Read every value below as a machine-learned estimate of what the stated method would give, not as a calculation or measurement. Some random noise has been added.

ML-r2SCAN+rVV10 predicts the interfacial work of separation for the Ir(111)-on-baddeleyite-structured ZrO₂(-111) interface carrying 2.3 atoms/nm² of nitrogen (remark: this method failed a lab check: a work of adhesion's change between two substrates) to be 1.10 J/m2.
In the ML-r2SCAN meta-GGA description of Pt(111) in contact with YF₃(010) across an interface containing 2.7e14 hydrogen atoms per square centimetre (remark: not checked against measurements), the work of separation (relaxed, with the impurity staying on whichever surface gives the lower energy) is 0.3 J/m2.
The ML-HSE06 hybrid DFT association energy (neutral pair from neutral constituents, > 0 is attractive) for the Sc_Hf–Ag_i complex in tetragonal hafnium orthosilicate (HfSiO4) (I41/amd, tetragonal) is 6.20 eV.
Estimated association energy for neutral pair from neutral constituents (positive if bound) for a vacancy of Si next to Co on Si's site in diamond cubic Si (Fd-3m) (ML-HSE06 hybrid DFT): 2.34 eV.
Within ML-r2SCAN meta-GGA, the interface segregation energy for the N_Si substitutional defect at the junction of Pt (fcc) and Si(111) (remark: an idealized interface) comes to -2.2 eV.
